Surrogate-model predictions for known or invented materials (not simulated directly).

ML-PBEsol run on Os3Y2Se14 (P-6m2, #187) finished: electron-phonon resistivity at 300 K = 172 μΩ cm
ML-r2SCAN run on La2AuAl3 (P21/m) finished: electron-phonon resistivity at 300 K = 82 μΩ cm